Surrogate-model predictions

* monoclinic HfO2, Li on Hf's site next to Zr on Hf's site: ML-predicted HSE06 reaction energy gain for Li_Hf(-3) + Zr_Hf(0) → Li_Hf–Zr_Hf(-3) 0.09 eV